Rough figures, taken from calculations and perturbed at random.

In the approximate r2SCAN description of the C-Al pair (Cᵢ–Al_C) in diamond (C) (remark: Al_C–C_i(+3) has rearranged away from the named sites; Al_C–C_i(+3) may not be converged; Al_C–C_i(+2) has rearranged away from the named sites), the E(+3/+2) - E_VBM is 0.4 eV.
Within the approximate HSE06 approximation, the E(−1/−2) - E_VBM for Y on Al's site next to a vacancy of Al in wurtzite AlN (P63mc) (remark: Y_Al–v_Al can rearrange into a lower defect) takes the value about 2.14 eV.
In approximate r2SCAN, the E(+6/+4) - E_VBM associated with the Y-N pair (Y_Zr–N_O) in monoclinic ZrO₂ (No. 14) (remark: N_O–Y_Zr(+6) has rearranged away from the named sites; the host may rearrange around N_O–Y_Zr(+6); N_O–Y_Zr(+6) may not be converged) is about -0.79 eV.
Property: E(0/−1) - E_VBM; system: the N-Hf pair (N_O–Hf_Al) in theta-Al₂O₃; approximate r2SCAN value: 5.48 eV.
Turning to Ca on Zr's site next to N on O's site in monoclinic ZrO2 (P21/c) (remark: the host may rearrange around Ca_Zr–N_O(0); Ca_Zr–N_O(-1) has rearranged away from the named sites; the host may rearrange around Ca_Zr–N_O(-1)), the approximate HSE06 E(0/−1) - E_VBM amounts to 2.1 eV.
What does approximate HSE06 give for the E(0/−1) - E_VBM of the F-Sn pair (Fᵢ–Sn_Si) in low quartz (SiO₂) (remark: Sn_Si–F_i can rearrange into a lower defect)? 1.27 eV.
[approximate HSE06] The E(+1/0) - E_VBM for the Nb-Ga pair (Nb_Sn–Ga_Sn) in tetragonal rutile SnO₂ is about 0.1 eV.
For the F-Nb pair (Fᵢ–Nb_Hf) in baddeleyite-type HfO₂ (remark: Nb_Hf–F_i can rearrange into a lower defect), we find the approximate r2SCAN E(0/−1) - E_VBM to be about 2.84 eV.
Approximate HSE06 | B on C's site next to B on C's site in C (Fd-3m) | E(0/−1) - E_VBM | 0.91 eV
Within the approximate r2SCAN approximation, the E(−2/−3) - E_VBM for the Ti-Lu pair (Ti_Hf–Lu_Hf) in monoclinic HfO₂ takes the value about 4.67 eV.
Approximate r2SCAN predicts the E(−3/−4) - E_VBM for the vacancy-B pair (Vac_Si–B_Si) in 4H-SiC (remark: B_Si–v_Si(-4) may not be converged; B_Si–v_Si can rearrange into a lower defect) to be about 2.52 eV.
According to approximate PBE0, the E(−1/−2) - E_VBM for the vacancy-Y pair (Vac_F–Y_Ca) in fluorite CaF₂ (remark: at or just beyond a band edge in HSE06) equals 9.9 eV.
Applied to N on O's site next to N on O's site in Si2N2O (Cmc21), approximate PBE0 gives the E(+2/+1) - E_VBM as 0.9 eV.
The approximate r2SCAN E(+1/−2) - E_VBM for N on O's site next to N on O's site in cubic Y2O3 (Ia-3) is 2.2 eV.
